Machine-learning estimates, not calculations

Crystal & Symmetry & Case & Method & Remark & Result \\
\hline
HfSiO$_4$ & I4$_1$/amd & Ti$_\text{Hf}$-C$_\text{i}$ pair & ML-predicted HSE06 & - & binding energy E$_b$ (positive means attraction) for Ti$_\text{Hf}^{0}$ + C$_\text{i}^{+4}$ ⇌ (Ti$_\text{Hf}$-C$_\text{i}$)$^{+4}$ 0.84 eV \\
rhombohedral LiTaO$_3$ & - & Sn diffusing interstitially, charge state 0 & surrogate r2SCAN & - & migration barrier 1.01 eV \\
wurtzite GaN & P6$_3$mc & Te$_\text{N}$-V$_\text{N}$ pair & ML-HSE06 & - & binding energy E$_b$ (positive means attraction) for Te$_\text{N}^{+1}$ + V$_\text{N}^{+2}$ ⇌ (Te$_\text{N}$-V$_\text{N}$)$^{+3}$ -0.06 eV \\
monoclinic HfO2 & P21/c & Be on Hf's site next to Sc on Hf's site & ML-HSE06 & shallow levels aren't counted & (-1/-3) level's depth below the conduction band minimum 3.88 eV \\
C-type Y$_2$O$_3$ & - & C$_\text{O}$-H$_\text{i}$ pair & surrogate HSE06 & shallow levels aren't counted & (+1/0) level relative to the valence band maximum 3.35 eV \\
rutile TiO$_2$ & - & Ni diffusing interstitially, charge state 0 & ML-predicted r2SCAN & - & migration barrier 0.48 eV \\
zinc-blende InP & F$\bar{4}$3m & As$_\text{P}$-Ga$_\text{P}$ pair & ML-estimated HSE06 & shallow levels aren't counted & (0/-1) level relative to the valence band maximum 0.89 eV \\
wurtzite ZnO & - & Ar diffusing interstitially, charge state 0 & ML-HSE06 & - & migration barrier 0.78 eV \\